Estimates for ideal, clean interfaces

formula; theory; remark; result
Pm-3m SrHg(100) on I4/mcm Ta2Si(211); estimated r²SCAN+rVV10; -; work of separation (WoS) 2.15 J/m^2
Pnma NiSi(001) on Pm-3m NdZn(100); estimated r²SCAN+rVV10; -; work of separation (WoS) 3.09 J/m^2
Y(0001) coating on Zr-terminated CaZrO3(010); estimated r²SCAN+rVV10; this method failed a lab check: a work of adhesion's change between two substrates; interfacial cleavage energy 1.91 J/m^2
P6222 NbSi2(10-10) on Pm-3m HoTl(111); estimated r²SCAN+rVV10; -; work of separation (WoS) 2.72 J/m^2
Pnma Ca2Sn(001) on P63/mmc MoTe2(0001); estimated r²SCAN+rVV10; -; work of separation (WoS) 0.6 J/m^2
P63/mmc La(0001) on Fd-3m LaPt2(111); estimated r²SCAN+rVV10; -; work of separation (WoS) 2.64 J/m^2
Pm-3m YMg(110) on I-42d ZnSnSb2(110); estimated r²SCAN+rVV10; this method failed a lab check: work of separation; work of separation (WoS) 1.91 J/m^2
Fm-3m Al(111) on I4/mcm Mo5Ge3(110); estimated r²SCAN+rVV10; -; work of separation (WoS) 3.32 J/m^2
I4/mmm ZrAl3(001) on Fm-3m NaF(100); estimated r²SCAN+rVV10; this method failed a lab check: work of separation; work of separation (WoS) 0.36 J/m^2
I4/mmm Pt2Si(101) on P6322 Ni3N(0001); estimated r²SCAN+rVV10; -; work of separation (WoS) 3.61 J/m^2
Pm-3m TbMg(100) on Fm-3m K2O(110); estimated r²SCAN+rVV10; this method failed a lab check: work of separation; work of separation (WoS) 1.42 J/m^2
Im-3m V(110) on Fd-3m LaMg2(110); estimated r²SCAN+rVV10; -; work of separation (WoS) 2.59 J/m^2
Pnma ScAlO3(100) on I23 Bi12GeO20(110); estimated r²SCAN+rVV10; -; work of separation (WoS) 1.2 J/m^2
Fm-3m TbTe(100) on I4/mmm Mn2Au(001); estimated r²SCAN+rVV10; -; work of separation (WoS) 1.75 J/m^2
Pm-3m VTc(100) on P63mc AlN(10-10); estimated r²SCAN+rVV10; this method failed a lab check: work of separation; work of separation (WoS) 2.77 J/m^2
Cmcm ScGe(010) on P-43m Cu3NbSe4(110); estimated r²SCAN+rVV10; this method failed a lab check: work of separation; work of separation (WoS) 1.04 J/m^2
I41/amd Sn(100) on Cmce CoGe2(201); estimated r²SCAN+rVV10; -; work of separation (WoS) 1.37 J/m^2
Pnma LaYO3(001) on P-4m2 AlInAs2(112) [zincblende (110)]; estimated r²SCAN+rVV10; -; work of separation (WoS) 1.52 J/m^2
I4/mmm MoSi2(001) on P-3m1 HfS2(0001); estimated r²SCAN+rVV10; this method failed a lab check: work of separation; work of separation (WoS) 0.68 J/m^2
Fm-3m KBr(100) on Cmcm Gd3NbO7(010); estimated r²SCAN+rVV10; -; work of separation (WoS) 0.52 J/m^2
Pm-3m TiRu(111) on Fm-3m Rb2O(111); estimated r²SCAN+rVV10; this method failed a lab check: work of separation; work of separation (WoS) 0.82 J/m^2
I222 Ag2BaSnS4(010) on R-3m MgAl2Se4(0001); estimated r²SCAN+rVV10; -; work of separation (WoS) 0.23 J/m^2
Fm-3m Co2FeAl(111) on Pm-3m HoTl(111); estimated r²SCAN+rVV10; -; work of separation (WoS) 3.41 J/m^2
Pm-3m ZrIr3(100) on P43212 ZnP2(001); estimated r²SCAN+rVV10; this method failed a lab check: work of separation; work of separation (WoS) 3.27 J/m^2
F-43m BN(110) on P42/nmc HfO2(100); estimated r²SCAN+rVV10; -; work of separation (WoS) 2.41 J/m^2
R-3m Y2C(10-14) on Fm-3m ThSe(100); estimated r²SCAN+rVV10; -; work of separation (WoS) 1.08 J/m^2
P-6m2 WN(10-12) on P63/mmc CuS(0001); estimated r²SCAN+rVV10; -; work of separation (WoS) 3.17 J/m^2
I4/mmm HfH2(101) on Pm-3m TiIr3(100); estimated r²SCAN+rVV10; -; work of separation (WoS) 4.48 J/m^2
Os(0001) coating on MgTiO3(10−14); estimated r²SCAN+rVV10; this method failed a lab check: a work of adhesion's change between two substrates; interfacial cleavage energy 1.39 J/m^2
P6/mmm CoSn(10-10) on Pm-3m TiRe(110); estimated r²SCAN+rVV10; -; work of separation (WoS) 3.9 J/m^2
Pm-3m Pd3Sn(110) on Fd-3m ZrW2(110); estimated r²SCAN+rVV10; -; work of separation (WoS) 5.18 J/m^2
P63/mmc InGaO3(10-12) on F-43m GaN(110); estimated r²SCAN+rVV10; -; work of separation (WoS) 2.39 J/m^2